Formula; Space group; Case; Functional; Remark; Result
tetragonal LaPdGeN; No. 129; -; ML-DFT (LDA); -; estimated band gap 0.00 eV
cubic Ca6SnO8; No. 225; oxygen-site nitrogen (NO); ML-r2SCAN with HSE06 band edges; further charges may be stable; transition level above valence band (+1/0) 1.32 eV
orthorhombic CaRhAg; No. 63; -; ML-DFT-r2SCAN; -; plasma frequency 3.82 eV
triclinic K2Sr2LiFeO5; No. 2; -; ML-DFT-r2SCAN; -; hole mass 21.6 m_e
Y5Ir2Ni4; Pbam; (010) surface; ML-RPBE; -; adsorption energy of C by RPBE 1.77 eV
ZnCdS (37.5% Zn)/GaAsP (37.5% P) on a (001) GaAs0.0625P0.9375 substrate; -; -; ML-HSE06 with spin–orbit coupling; this method failed a lab check; hole barrier from the first layer into the second -1.31 eV
CaTe (100)/InP (100), lattice match 2; -; -; ML-r2SCAN+rVV10 with HSE06 band edges; -; valence offset (film less substrate) -0.15 eV
a-Sb10As6Se40Te44; -; -; ML-DFT-r2SCAN; a learned potential made the glass; static dielectric constant 27.5